Surrogate-model predictions for materials that may not exist (not calculations):

triclinic Co$_{2}$TiSi (P$\bar{1}$, no. 2), Ti_Co + Co_Ti antisite pair, charge: 0 by ML-DFT-r2SCAN -> formation energy of a pair of neighbouring anti-site defects 1.7 eV
rhombohedral SrZnO$_{2}$ (R$\bar{3}$m, no. 166), Sr_Zn + Zn_Sr antisite pair, charge: 0 by ML-r2SCAN+U -> formation energy of a pair of neighbouring anti-site defects 2.2 eV
monoclinic Fe$_{6}$Ge$_{5}$ (C2/m, no. 12), Fe_Ge + Ge_Fe antisite pair, charge: 0 by ML-DFT-r2SCAN -> formation energy of a pair of neighbouring anti-site defects 1.0 eV
hexagonal InSnAl (P$\bar{6}$m2, no. 187), Al_Sn + Sn_Al antisite pair, charge: 0 by ML-DFT-r2SCAN -> formation energy of a pair of neighbouring anti-site defects 0.1 eV